Surrogate-model predictions

Compound  Theory  Remark  Work of separation [J/m²]
Dy(10-11)/TiSb2(110)  surrogate r2SCAN+rVV10  -  2.52
Cmc21 Zn2PN3(100) on P-1 HfZrO4(001) [baddeleyite (001)]  surrogate r2SCAN+rVV10  -  2.11
Fm-3m RbCl(100) on C2/m Sc2Si2O7(010)  surrogate r2SCAN+rVV10  -  0.8
IrGe(001)/MoO3(100)  surrogate r2SCAN+rVV10  this method failed a lab check: work of separation  0.84
ilmenite-type CaSnO3(10-14)/Cu3NbSe4(110)  surrogate r2SCAN+rVV10  -  1.03
TiB(101)/Nd(0001)  surrogate r2SCAN+rVV10  -  2.94
Ni3B(011)/Ni3Sn4(100)  surrogate r2SCAN+rVV10  -  4.12
TiSe(10-10)/Ac2O3(0001)  surrogate r2SCAN+rVV10  this method failed a lab check: work of separation  1.04